Estimated by a model fitted to DFT

Q: What does ML-predicted HSE06 give for substitutional B on the Hf site with a single Y atom replacing Hf as its nearest neighbour in monoclinic HfO2?
A: The binding energy (attraction positive) for B_Hf(+1) + Y_Hf(0) → B_Hf–Y_Hf(+1) is 1.5 eV.

Q: What does ML-HSE06 give for the 1NN complex of a single F interstitial with interstitial K in silicon?
A: The binding energy when E_F lies at the valence band's top is -0.08 eV.

Task: estimate the ML-estimated HSE06 result for a nearest-neighbor pair of interstitial C and Bi at a C site in 4H-SiC [P63mc].
Answer: stabilization energy of the pair in Bi_C(+1) + C_i(+2) → Bi_C–C_i(+3) -0.31 eV

Task: estimate the ML-predicted HSE06 result for the Mg_Al-W_Al pair in wurtzite AlN.
Answer: binding energy (attraction positive) for Mg_Al(-1) + W_Al(+3) → Mg_Al–W_Al(+2) 1.47 eV